Predictions of a model fitted to DFT for real and hypothetical materials (not simulated directly).

## ZnCrGa₅ in P4/mmm
ML-r²SCAN results
elastic stiffness C44: 26 GPa

## C₁₄H₁₈CuMo₄F₁₀O₁₃ in P1̄
ML-r2SCAN+rVV10 results
elastic stiffness C44: 13 GPa